According to ML-DFT-r2SCAN, AlMg5Rh6 [Immm, no. 71] has a mass density of 7.37 g cm⁻³.
At the ML-DFT-r2SCAN level, AuPt2Sn5 [Pbca, no. 61] shows a maximum plasma energy ħω_p of 4.69 eV.
At the ML-DFT-r2SCAN level, C2Ti3Zn [P-3m1, no. 164] shows a Poisson's coefficient ν of 0.245.
According to ML-DFT-HSE06, the (001) facet of AgCu2PSe4 [I-42m, no. 121] (from the bulk band edges) has a conduction band minimum below the vacuum level of 3.99 eV.